Machine-learning estimates, not calculations

Pd4S(110) [P-421c] grown on LaAlO3(11-20) [R-3c]
functional: surrogate r2SCAN+rVV10
remark: this method failed a lab check: work of separation
work of separation W_sep: 1.71 J/m2

Fd-3m YNi2(111) on Pmmn CuTe(001)
functional: surrogate r2SCAN+rVV10
work of separation W_sep: 2.05 J/m2

Ti5Al2C3(0001) [R-3m] grown on ScGe(010) [Cmcm]
functional: surrogate r2SCAN+rVV10
work of separation W_sep: 2.87 J/m2

R-3m Y2C(10-14) on Pm-3m CoAl(100)
functional: surrogate r2SCAN+rVV10
work of separation W_sep: 3.67 J/m2

R-3m TlBiS2(0001) on P63mc PbI2(0001) [4H polytype]
functional: surrogate r2SCAN+rVV10
work of separation W_sep: 0.2 J/m2

ZrC(100) [Fm-3m] grown on MgCO3(10-14) [R-3c]
functional: surrogate r2SCAN+rVV10
remark: this method failed a lab check: work of separation
work of separation W_sep: 0.53 J/m2

Ti3B4(001) [Immm] grown on BaAu2O4(101) [I41/a]
functional: surrogate r2SCAN+rVV10
remark: this method failed a lab check: work of separation
work of separation W_sep: 4.34 J/m2

Au2O3(110) [Fdd2] grown on NaYS2(10-14) [R-3m]
functional: surrogate r2SCAN+rVV10
work of separation W_sep: 2.54 J/m2

Ca3WO6(001) [P21/c] grown on GaP(110) [F-43m]
functional: surrogate r2SCAN+rVV10
work of separation W_sep: 1.22 J/m2

YPt2(100) [Fd-3m] grown on Nb3Sn(110) [Pm-3n]
functional: surrogate r2SCAN+rVV10
work of separation W_sep: 3.93 J/m2

Cu2GeTe3(101) [Imm2] grown on SrCl2(111) [Fm-3m]
functional: surrogate r2SCAN+rVV10
remark: this method failed a lab check: work of separation
work of separation W_sep: 0.23 J/m2

NbPd3(001) [I4/mmm] grown on TlInS2(0001) [P63/mmc]
functional: surrogate r2SCAN+rVV10
remark: this method failed a lab check: work of separation
work of separation W_sep: 0.99 J/m2

PrNbO4(22-1) [C2/c] grown on MgAl2Se4(0001) [R-3m]
functional: surrogate r2SCAN+rVV10
work of separation W_sep: 0.42 J/m2

TbHg(111) [Pm-3m] grown on Nb2C(100) [Pnma]
functional: surrogate r2SCAN+rVV10
work of separation W_sep: 3.41 J/m2

Ga2O3(0001) [R-3c] grown on AlSb(111)B [F-43m]
functional: surrogate r2SCAN+rVV10
work of separation W_sep: 1.82 J/m2

Mo2B(001) [I4/mcm] grown on MoSi2(110) [I4/mmm]
functional: surrogate r2SCAN+rVV10
work of separation W_sep: 4.77 J/m2

YZn(100) [Pm-3m] grown on V3Sn(100) [Pm-3n]
functional: surrogate r2SCAN+rVV10
work of separation W_sep: 3.48 J/m2

LaCu2(10-11) [P6/mmm] grown on GaAs(110) [F-43m]
functional: surrogate r2SCAN+rVV10
remark: this method failed a lab check: work of separation
work of separation W_sep: 1.72 J/m2

Pnma Nb2C(100) on Pnnm OsSb2(010)
functional: surrogate r2SCAN+rVV10
remark: this method failed a lab check: work of separation
work of separation W_sep: 2.41 J/m2

C2/c Cu6Sn5(001) on P21/m HfTe3(001)
functional: surrogate r2SCAN+rVV10
work of separation W_sep: 0.8 J/m2

Mg2Sn(111) [Fm-3m] grown on In6WO12(0001) [R-3]
functional: surrogate r2SCAN+rVV10
work of separation W_sep: 1.08 J/m2

ZrH2(101) [I4/mmm] grown on Ba2Nb5O9(001) [P4/mmm]
functional: surrogate r2SCAN+rVV10
work of separation W_sep: 1.72 J/m2

RbNdSe2(0001) [R-3m] grown on Fe2O3(0001) [R-3c]
functional: surrogate r2SCAN+rVV10
work of separation W_sep: 0.75 J/m2

Fe(100) [Im-3m] grown on Ca2SiO4(100) [Pnma]
functional: surrogate r2SCAN+rVV10
remark: this method failed a lab check: work of separation
work of separation W_sep: 0.72 J/m2

P-62m Pd2Ge(10-10) on Fm-3m Ni(111)
functional: surrogate r2SCAN+rVV10
work of separation W_sep: 3.46 J/m2

CaPtO3(110) [Cmcm] grown on Sr2SnS4(010) [Ama2]
functional: surrogate r2SCAN+rVV10
work of separation W_sep: 1.05 J/m2

YPd3(100) [Pm-3m] grown on MgSb2O6(100) [P42/mnm]
functional: surrogate r2SCAN+rVV10
remark: this method failed a lab check: work of separation
work of separation W_sep: 2.71 J/m2

Hf(0001) [P63/mmc] grown on AgBr(111) [Fm-3m]
functional: surrogate r2SCAN+rVV10
remark: this method failed a lab check: work of separation
work of separation W_sep: 2.17 J/m2

ErMg(111) [Pm-3m] grown on Os(10-11) [P63/mmc]
functional: surrogate r2SCAN+rVV10
work of separation W_sep: 4.04 J/m2

ScGe(010) [Cmcm] grown on LaCd(110) [Pm-3m]
functional: surrogate r2SCAN+rVV10
work of separation W_sep: 1.77 J/m2

ZrRu(110) [Pm-3m] grown on ScPt(110) [Pm-3m]
functional: surrogate r2SCAN+rVV10
work of separation W_sep: 3.94 J/m2

GdGaO3(001) [Pnma] grown on InF3(01-12) [R-3c]
functional: surrogate r2SCAN+rVV10
work of separation W_sep: 2.09 J/m2